Estimates for ideal, clean interfaces

formula; theory; remark; result
AgScSe₂(101̄2) [P3̄m1] covered by CoAl(110) [Pm3̄m]; surrogate r²SCAN+rVV10; this method failed a lab check: work of separation; ideal work of separation (W_sep) 1.47 J m-2
Fe(110) [Im3̄m] covered by Be(101̄0) [P6₃/mmc]; surrogate r²SCAN+rVV10; -; ideal work of separation (W_sep) 4.62 J m-2
ZnAs(001) [Pbca] covered by GeSe(001) [Pnma]; surrogate r²SCAN+rVV10; -; ideal work of separation (W_sep) 0.44 J m-2
YCu₅(101̄0) [P6/mmm] covered by TbAs(100) [Fm3̄m]; surrogate r²SCAN+rVV10; -; ideal work of separation (W_sep) 2.01 J m-2
V₂AlC(0001) [P6₃/mmc] covered by Os(0001) [P6₃/mmc]; surrogate r²SCAN+rVV10; -; ideal work of separation (W_sep) 6.37 J m-2
P63/mmc Lu(0001) on Fm-3m Cu(111); surrogate r²SCAN+rVV10; -; ideal work of separation (W_sep) 3.51 J m-2
Immm Ti3B4(001) on Pnnm RuSb2(110); surrogate r²SCAN+rVV10; this method failed a lab check: work of separation; ideal work of separation (W_sep) 2.51 J m-2
HfRu(100) [Pm3̄m] covered by Zr₂Si(101) [I4/mcm]; surrogate r²SCAN+rVV10; -; ideal work of separation (W_sep) 4.91 J m-2
Pd₃Te₂(110) [Cmcm] covered by Bi(0001) [R3̄m]; surrogate r²SCAN+rVV10; -; ideal work of separation (W_sep) 0.85 J m-2
YSi(010) [Cmcm] covered by CuAu₃(111) [Pm3̄m]; surrogate r²SCAN+rVV10; -; ideal work of separation (W_sep) 2.48 J m-2
interface between Co(0001) and Bi₂O₃(010); surrogate r²SCAN+rVV10; this method failed a lab check: a work of adhesion's change between two substrates; separation work 1.15 J m-2
Pm-3m BaMoO3(110) on Pmc21 AlInN2(100) [wurtzite (11-20)]; surrogate r²SCAN+rVV10; this method failed a lab check: work of separation; ideal work of separation (W_sep) 2.08 J m-2
GdScO₃(100) [Pnma] covered by TaN(101̄1) [P6̄m2]; surrogate r²SCAN+rVV10; this method failed a lab check: work of separation; ideal work of separation (W_sep) 2.67 J m-2
Ti₃AlC₂(0001) [P6₃/mmc] covered by ZrTe₅(010) [Cmcm]; surrogate r²SCAN+rVV10; -; ideal work of separation (W_sep) 2.39 J m-2
Hf₅Te₄(100) [I4/m] covered by FeNi(001) [P4/mmm]; surrogate r²SCAN+rVV10; -; ideal work of separation (W_sep) 1.59 J m-2
Cmcm Nb2B3(010) on P3121 IrGe4(0001); surrogate r²SCAN+rVV10; -; ideal work of separation (W_sep) 3.55 J m-2